ML estimates for materials that may not exist (not simulated directly):

Within ML-r2SCAN+rVV10, amorphous Si85Y15 oxide (remark: a learned potential made the glass) is found to have a density (d) of 2.68 g/cm³.
Within ML-r2SCAN+rVV10, melt-quenched amorphous GeO$_{2}$-PbO-TiO$_{2}$-La$_{2}$O$_{3}$ (15.7 mol% PbO, 13.6 mol% TiO$_{2}$ and 4.7 mol% La$_{2}$O$_{3}$, balance GeO$_{2}$) (remark: a learned potential made the glass) is found to have a density (d) of 4.98 g/cm³.